- LiBa2ReO6 (P1): ML-r²SCAN mean sound speed 2.6 km/s
- BaGeSi (Pmmm): ML-r²SCAN mean sound speed 2.5 km/s
- Al2VS4 (Cm): ML-r²SCAN mean sound speed 4.2 km/s
- MgNb2Co2Ir2Al (P-4m2): ML-r²SCAN mean sound speed 3.2 km/s
- BaYInO4 (P21/c): ML-r²SCAN mean sound speed 3.3 km/s
- TaRhHf4 (F-43m): ML-r²SCAN mean sound speed 2.2 km/s
- Ba4Sr2Pd2Au (Fmmm): ML-r²SCAN mean sound speed 1.5 km/s
- Ca3Cd2Cu2P4 (P-3m1): ML-r²SCAN mean sound speed 3.6 km/s
- Ag3Al (Pbcm): ML-r²SCAN mean sound speed 2.1 km/s
- SrCu2Co (P63/mmc): ML-r²SCAN mean sound speed 2.5 km/s
- Sr3In2B4O12 (P1): ML-r²SCAN mean sound speed 3.4 km/s
- Li3BiSb2Se6 (P-1): ML-r²SCAN mean sound speed 2.0 km/s
- La3AlTiS7 (P63): ML-r²SCAN mean sound speed 2.9 km/s
- CaLaC4 (C2/m): ML-r²SCAN mean sound speed 3.5 km/s
- Rb4NaY2TlCl12 (R3): ML-r2SCAN+rVV10 mean sound speed 1.8 km/s
- Mo3Mn (Pm-3n): ML-r²SCAN mean sound speed 3.7 km/s
- C12H14Cl2I4O2Pb (P21/c): ML-r2SCAN+rVV10 mean sound speed 1.5 km/s
- ZrPd4In3 (Pm): ML-r²SCAN mean sound speed 2.2 km/s
- Y8Ag2Ga (C2/m): ML-r²SCAN mean sound speed 2.3 km/s
- La2Rh4Pb3 (Cmce): ML-r2SCAN+rVV10 mean sound speed 1.9 km/s
- MgMn3Zn2Ru2Rh (Pmmn): ML-r²SCAN mean sound speed 3.0 km/s
- Mn2CrGe2 (P4/mbm): ML-r²SCAN mean sound speed 3.1 km/s
- Hf3Ga2Fe4NiGe2 (Cmm2): ML-r²SCAN mean sound speed 3.1 km/s
- KCd4AsP3 (P21): ML-r2SCAN+rVV10 mean sound speed 2.3 km/s